A fitted model's guesses for materials that may not exist (not first-principles results):

NiPt2Se5 [Cm, no. 8] | ML-r2SCAN+rVV10 | bare plasma frequency ωpl 1.6 eV